ML-r2SCAN+rVV10 predicts that amorphous Si94Sr6 oxide (remark: a learned potential made the glass) has a formation energy E<sub>f</sub> of -3.00 eV/atom.
ML-r2SCAN+rVV10 predicts that amorphous Al<sub>0.33</sub>Si<sub>0.28</sub>Sr<sub>0.2</sub>Mg<sub>0.19</sub>O<sub>1.445</sub> (remark: a learned potential made the glass) has a formation energy E<sub>f</sub> of -3.16 eV/atom.
ML-r2SCAN+rVV10 gives amorphous Ag<sub>49</sub>H<sub>16</sub>P<sub>35</sub> (remark: a learned potential made the glass) a formation energy E<sub>f</sub> of 0.17 eV/atom.
ML-r2SCAN+rVV10 gives amorphous B–C–H (37 at.% B, 43 at.% C and 20 at.% H, 2.262 g/cc) (remark: a learned potential made the glass) a formation energy E<sub>f</sub> of 0.30 eV/atom.
ML-r2SCAN+rVV10 predicts that amorphous Bi<sub>48</sub>Ge<sub>22</sub>Se<sub>30</sub> (remark: a learned potential made the glass) has a formation energy E<sub>f</sub> of -0.10 eV/atom.
ML-r2SCAN+rVV10 predicts that amorphous SiMgO<sub>x</sub>N<sub>y</sub> (Si:Mg = 65:35, O:N = 45:55) (remark: a learned potential made the glass) has a formation energy E<sub>f</sub> of -1.92 eV/atom.
ML-r2SCAN+rVV10 gives amorphous Si<sub>0.55</sub>Al<sub>0.26</sub>Ba<sub>0.19</sub>O<sub>1.68</sub> (remark: a learned potential made the glass) a formation energy E<sub>f</sub> of -3.14 eV/atom.
ML-r2SCAN+rVV10 predicts that amorphous Sn81Sb19 oxide (remark: a learned potential made the glass) has a formation energy E<sub>f</sub> of -1.69 eV/atom.
ML-r2SCAN+rVV10 gives amorphous Ge<sub>41</sub>S<sub>27</sub>Sn<sub>23</sub>Ta<sub>9</sub> (remark: a learned potential made the glass) a formation energy E<sub>f</sub> of -0.13 eV/atom.
ML-r2SCAN+rVV10 gives amorphous Sn68Zn21Nb11 oxide (remark: a learned potential made the glass) a formation energy E<sub>f</sub> of -1.86 eV/atom.
ML-r2SCAN+rVV10 gives amorphous Ta<sub>0.69</sub>Ge<sub>0.16</sub>Al<sub>0.15</sub>O<sub>2.27</sub> (remark: a learned potential made the glass) a formation energy E<sub>f</sub> of -2.86 eV/atom.
ML-r2SCAN+rVV10 predicts that amorphous As<sub>18</sub>Ge<sub>43</sub>Se<sub>21</sub>Te<sub>18</sub> (remark: a learned potential made the glass) has a formation energy E<sub>f</sub> of 0.00 eV/atom.